- a-Ti–Si–La–O (18.8 at.% Ti, 9.9 at.% Si, 5.5 at.% La and 65.8 at.% O): ML-r²SCAN with HSE06's shift (remark: a learned potential made the glass; this method failed a lab check) estimated optical band gap (Tauc) 4.32 eV
- amorphous Si75Ti25 oxynitride with 30% N: ML-r²SCAN with HSE06's shift (remark: a learned potential made the glass; this method failed a lab check) estimated optical band gap (Tauc) 3.67 eV
- a-Si–Al–O–N (33.4 at.% Si, 9.4 at.% Al, 9.7 at.% O and 47.5 at.% N): ML-r²SCAN with HSE06's shift (remark: a learned potential made the glass; this method failed a lab check) estimated optical band gap (Tauc) 4.72 eV
- amorphous Ga26Nb9Se65: ML-r²SCAN with HSE06's shift (remark: a learned potential made the glass; this method failed a lab check) estimated optical band gap (Tauc) 1.44 eV
- a-Ge–Si–Ta–O (18.8 at.% Ge, 8.4 at.% Si, 5.2 at.% Ta and 67.5 at.% O): ML-r²SCAN with HSE06's shift (remark: a learned potential made the glass; this method failed a lab check) estimated optical band gap (Tauc) 5.32 eV
- a-Ti–Al–Pb–O (25.9 at.% Ti, 6.4 at.% Al, 3.2 at.% Pb and 64.5 at.% O): ML-r²SCAN with HSE06's shift (remark: a learned potential made the glass; this method failed a lab check) estimated optical band gap (Tauc) 3.93 eV
- a-W–Ba–O (18.8 at.% W, 12.5 at.% Ba and 68.8 at.% O): ML-r²SCAN with HSE06's shift (remark: a learned potential made the glass; this method failed a lab check) estimated optical band gap (Tauc) 4.65 eV
- a-GeSbSeS (atomic ratio Ge:Sb:Se:S = 6:13:53:28): ML-r²SCAN with HSE06's shift (remark: a learned potential made the glass; this method failed a lab check) estimated optical band gap (Tauc) 1.54 eV
- a-NbSeS (atomic ratio Nb:Se:S = 24:68:8): ML-r²SCAN with HSE06's shift (remark: a learned potential made the glass; this method failed a lab check) estimated optical band gap (Tauc) 1.51 eV
- a-Zr–W–Hf–O–N (19.5 at.% Zr, 7.5 at.% W, 5.5 at.% Hf, 57.4 at.% O and 10.1 at.% N): ML-r²SCAN with HSE06's shift (remark: a learned potential made the glass; this method failed a lab check) estimated optical band gap (Tauc) 3.59 eV
- a-Al–Ba–Si–Ca–O (25.7 at.% Al, 6.5 at.% Ba, 5.7 at.% Si, 2.9 at.% Ca and 59.3 at.% O): ML-r²SCAN with HSE06's shift (remark: a learned potential made the glass; this method failed a lab check) estimated optical band gap (Tauc) 5.81 eV
- amorphous Hf68Sr27P5 oxide: ML-r²SCAN with HSE06's shift (remark: a learned potential made the glass; this method failed a lab check) estimated optical band gap (Tauc) 5.57 eV